In place of calculations or measurements, all entries below give a machine-learned model's estimate of what the named method would yield. Some random noise has been added.

Modelling a Zr interstitial defect complexed with a S substitutional on O in anatase (titania) with ML-estimated HSE06, one finds that the complex binding energy for neutral pair from neutral constituents (positive means attraction) is 1.0 eV.
Note that the ML-estimated r2SCAN segregation energy (minimum dopant energy over interface sites minus its energy within the semiconductor) for substitutional indium located at the Si(111)/TiN boundary (remark: an idealized interface) is about -1.6 eV.
Using ML-estimated HSE06, we find that the binding energy (positive if they attract) (between neutral defects) for a Se–Bi defect pair (Se_N–Bi_N) in boron nitride (BN) (F-43m) is about 0.27 eV.
For the Cu(001)-on-HfSiO₄(101) (zircon structure) interface carrying chlorine at a coverage of 0.83 ML (remark: this method failed a lab check: a work of adhesion's change between two substrates), ML-estimated r2SCAN+rVV10 gives the relaxed work of separation (cost per unit area of detaching the film, with the impurity on the more favourable face) as 0.59 J/m2.
We report the ML-estimated r2SCAN segregation energy (minimum dopant energy over interface sites minus its energy within the semiconductor) for an interface between La₂Ni₃ and Si(110) containing substitutional bismuth (remark: an idealized interface) as -1.6 eV.
ML-estimated r2SCAN | an interface between HfGe₂ and Si(110) containing the zirconium interstitial (remark: an idealized interface) | interface segregation energy (referenced to the dopant inside the semiconductor, negative if the best interface site attracts it) | -1.5 eV
Q: What is the ML-estimated r2SCAN segregation energy (energy change on moving the dopant from inside the semiconductor to its most stable interface site) for tin occupying one Ge site at the plane of contact between NiSi and Ge(111) (remark: an idealized interface)? A: -0.4 eV.
At the ML-estimated HSE06 level, the complex binding energy (energy released on pairing) for neutral pair from neutral constituents for the Co-H pair (Co_i–H_Ge) in zincblende SiGe (an ordered alloy) is 3.7 eV.
If you need the binding energy (cost of moving the two defects far apart, all species neutral) for a complex of one nitrogen atom adsorbed on the sheet and the vanadium adatom at nearest-neighbour separation in single-layer MoTe₂, ML-estimated HSE06 gives about 1.18 eV.
At the ML-estimated r2SCAN+rVV10 level, the relaxed film-substrate work of separation for Nb(110) on MoO₂(010) (tugarinovite structure) with 3.7 phosphorus atoms per square nanometre trapped beneath the film (remark: this method has passed no lab check, and failed one on pairs that react) is 2.9 J/m2.
In the case of Fe_{Ge}–Ta_{Ge} in zinc-blende Si0.5Ge0.5 (ordered alloy), the association energy (neutral pair from neutral constituents, positive if bound) from ML-estimated HSE06 is about 1.2 eV.
Our ML-estimated HSE06 estimate of the stepwise interstitial binding energy for the silver interstitial bound to the dopant-decorated vacancy Ga4V in diamond cubic elemental silicon (Fd-3m, #227) (remark: all defects neutral) is 3.22 eV.
The work of separation (relaxed, with the impurity staying on whichever surface gives the lower energy) for Ir(001) deposited over 7.5 atoms of nitrogen per square nanometre on IrO₂(110) (rutile structure) (remark: not checked against measurements), according to ML-estimated r2SCAN, is 0.9 J/m2.
At the ML-estimated r2SCAN+rVV10 level, the work of separation (relaxed separated slabs minus the joined interface, per unit area, with the impurity on its preferred side) for a layer of RuAl(110) on a substrate of B-ended ZrB₂(0001) (aluminium diboride structure) with titanium at a dose of 7.3e14 cm^-2 sandwiched between them (remark: this method has passed no lab check, and failed one on pairs that react) is about 4.43 J/m2.
We consider As on O's site next to N on O's site in hexagonal La2O3 (P-3m1), for which the ML-estimated HSE06 association energy (positive means attraction) for neutral pair from neutral constituents is about 0.81 eV.
If ML-estimated r2SCAN is used for an interstitial copper atom at an interface site in the TiNi₂Ga (relaxed from COD 1522461)/SiGe(100) stack (remark: an idealized interface), the resulting dopant segregation energy (positive if the dopant prefers the semiconductor interior to every interface site) is about -1.8 eV.
Checked the ML-estimated HSE06 binding energy (positive if they attract) (between neutral defects) for Sc on Ge's site next to interstitial Pt in zinc-blende SiGe (F-43m, an ordered alloy) and got 3.3 eV.
The ML-estimated r2SCAN+rVV10 functional places the work of separation (relaxed separated slabs minus the joined interface, per unit area, with the impurity on its preferred side) for the Ta(110)-on-TiAl-ended Ti₃AlN(001) (antiperovskite structure) interface carrying 7.4 atoms/nm² of boron (remark: this method has passed no lab check, and failed one on pairs that react) at 4.8 J/m2.
